Surrogate-model predictions

When Re at the In position adjacent to an In vacancy defect in bixbyite diindium trioxide is calculated with ML-estimated HSE06 hybrid DFT, the pair binding energy for Re(In)²⁺ + Vac(In)¹⁻ -> (Re(In)–Vac(In))¹⁺ (energy cost of separating the pair) is 3.53 eV.

When N on O's site next to interstitial Cr in HfZrO4 (space group Pc) (an ordered alloy) is calculated with ML-HSE06 hybrid DFT, the pair binding energy for N(O)¹⁻ + Cr(i)²⁺ -> (N(O)–Cr(i))¹⁺ (energy cost of separating the pair) is 1.15 eV.

We ran estimated HSE06 hybrid DFT on Al at the Si position adjacent to Sb at the Si position in 4H-carborundum and found that its pair binding energy for Al(Si)¹⁻ + Sb(Si)¹⁺ -> (Al(Si)–Sb(Si))⁰ (energy cost of separating the pair) is 0.41 eV.

When Zr hopping between interstitial positions in α-quartz silicon(IV) oxide (1+ charge state) is calculated with surrogate r2SCAN meta-GGA, the migration barrier is 0.67 eV.